Output of a DFT surrogate for known or invented materials (not simulated directly).

amorphous Sb3Te77In20 was studied in ML-r²SCAN with HSE06's shift (remark: a learned potential made the glass; this method failed a lab check), where its predicted Tauc optical gap equals 0.66 eV.
Within ML-r²SCAN with HSE06's shift, amorphous Fe54Zr41Y5 oxide (remark: a learned potential made the glass; this method failed a lab check) is found to have a predicted Tauc optical gap of 4.20 eV.
Within ML-r²SCAN with HSE06's shift, amorphous aluminum boron oxynitride (Al<sub>0.82</sub>B<sub>0.18</sub>O<sub>1.369</sub>N<sub>0.087</sub>) (remark: a learned potential made the glass; this method failed a lab check) is found to have a predicted Tauc optical gap of 5.68 eV.
amorphous HfTiO<sub>x</sub> (Hf:Ti = 60:40) was studied in ML-r²SCAN with HSE06's shift (remark: a learned potential made the glass; this method failed a lab check), where its predicted Tauc optical gap equals 4.23 eV.
amorphous Al<sub>0.67</sub>Zn<sub>0.23</sub>Si<sub>0.1</sub>O<sub>1.43</sub> was studied in ML-r²SCAN with HSE06's shift (remark: a learned potential made the glass; this method failed a lab check), where its predicted Tauc optical gap equals 4.51 eV.
Within ML-r²SCAN with HSE06's shift, amorphous Ta<sub>0.63</sub>Te<sub>0.23</sub>Bi<sub>0.14</sub>O<sub>2.25</sub> (remark: a learned potential made the glass; this method failed a lab check) is found to have a predicted Tauc optical gap of 4.17 eV.
Within ML-r²SCAN with HSE06's shift, amorphous N51B49 oxide (remark: a learned potential made the glass; this method failed a lab check) is found to have a predicted Tauc optical gap of 4.58 eV.
amorphous Sb<sub>0.52</sub>S<sub>0.38</sub>Ge<sub>0.1</sub> was studied in ML-r²SCAN with HSE06's shift (remark: a learned potential made the glass; this method failed a lab check), where its predicted Tauc optical gap equals 0.55 eV.
amorphous HfSiZrO<sub>x</sub> (Hf:Si:Zr = 78:18:4) was studied in ML-r²SCAN with HSE06's shift (remark: a learned potential made the glass; this method failed a lab check), where its predicted Tauc optical gap equals 5.59 eV.
amorphous Al<sub>0.74</sub>Hf<sub>0.17</sub>Si<sub>0.09</sub>O<sub>1.63</sub> was studied in ML-r²SCAN with HSE06's shift (remark: a learned potential made the glass; this method failed a lab check), where its predicted Tauc optical gap equals 6.01 eV.
Within ML-r²SCAN with HSE06's shift, amorphous ZrBaBAlOx (Zr:Ba:B:Al = 63:15:14:8) (remark: a learned potential made the glass; this method failed a lab check) is found to have a predicted Tauc optical gap of 5.30 eV.
Within ML-r²SCAN with HSE06's shift, amorphous Si<sub>0.66</sub>Ca<sub>0.27</sub>La<sub>0.07</sub>O<sub>1.7</sub> (remark: a learned potential made the glass; this method failed a lab check) is found to have a predicted Tauc optical gap of 6.61 eV.
amorphous Hf<sub>0.73</sub>Al<sub>0.14</sub>La<sub>0.13</sub>O<sub>1.87</sub> was studied in ML-r²SCAN with HSE06's shift (remark: a learned potential made the glass; this method failed a lab check), where its predicted Tauc optical gap equals 5.59 eV.
Within ML-r²SCAN with HSE06's shift, amorphous Si<sub>0.71</sub>Zr<sub>0.15</sub>Al<sub>0.09</sub>La<sub>0.05</sub>O<sub>1.93</sub> (remark: a learned potential made the glass; this method failed a lab check) is found to have a predicted Tauc optical gap of 6.03 eV.
amorphous HfTeGeO<sub>x</sub> (Hf:Te:Ge = 71:26:3) was studied in ML-r²SCAN with HSE06's shift (remark: a learned potential made the glass; this method failed a lab check), where its predicted Tauc optical gap equals 4.17 eV.
Within ML-r²SCAN with HSE06's shift, amorphous Si<sub>0.42</sub>B<sub>0.28</sub>La<sub>0.21</sub>Ti<sub>0.09</sub>O<sub>1.75</sub> (remark: a learned potential made the glass; this method failed a lab check) is found to have a predicted Tauc optical gap of 4.73 eV.